Surrogate-model predictions

Calculations on I41/a SrMoO4(101) on Pnma MgB4(001) with surrogate r2SCAN+rVV10 yield a work of separation of 0.77 J/m².
With surrogate r2SCAN+rVV10, we obtain for MnAl(001) [P4/mmm] on a SrTiN2(001) [P4/nmm] substrate (remark: this method failed a lab check: work of separation) a work of separation of 1.67 J/m².
Calculations on P63/mmc CuS(0001) on I4/mmm TiAl3(112) with surrogate r2SCAN+rVV10 yield a work of separation of 1.94 J/m².
With surrogate r2SCAN+rVV10, we obtain for W5Si3(100) [I4/mcm] on a LiPd(0001) [P-6m2] substrate a work of separation of 3.1 J/m².
With surrogate r2SCAN+rVV10, we obtain for Pnnm CrB4(101) on I213 Hg3S2Cl2(100) (remark: this method failed a lab check: work of separation) a work of separation of 1.28 J/m².
With surrogate r2SCAN+rVV10, we obtain for a Hf(0001) coating on MnP-structured IrSi(011) (remark: this method has passed no lab check, and failed one on pairs that react) a work of separation of 4.4 J/m².
Calculations on Pm-3m TbMg(110) on Cmcm Ta3N5(001) with surrogate r2SCAN+rVV10 (remark: this method failed a lab check: work of separation) yield a work of separation of 2.75 J/m².
Calculations on YIr2(110) [Fd-3m] on a Cu3Au(110) [Pm-3m] substrate with surrogate r2SCAN+rVV10 yield a work of separation of 4.16 J/m².